Machine-learning estimates, not calculations

{"formula": "silicon", "case": "first-neighbour pair formed by an interstitial Cu atom and Pt at a site normally held by Si", "xc": "ML-HSE06", "energy released by the reaction Pt_Si(-1) + Cu_i(+1) → Pt_Si–Cu_i(0) [eV]": 0.85}
{"formula": "baddeleyite-type HfO2", "case": "Cd_Hf-Nb_Hf pair", "xc": "estimated HSE06", "binding energy (positive if they attract) (Cd_Hf(-2) + Nb_Hf(+1) → Cd_Hf–Nb_Hf(-1)) [eV]": 0.69}
{"formula": "germanium", "case": "Bi on Ge's site next to interstitial O", "xc": "ML-HSE06", "reaction energy gain for Bi_Ge(+1) + O_i(0) → Bi_Ge–O_i(+1) [eV]": 0.01}
{"formula": "alpha-Al2O3", "case": "Mg_Al-Nb_Al complex", "xc": "ML-estimated HSE06", "binding energy (positive if they attract) (between neutral defects) [eV]": 4.94}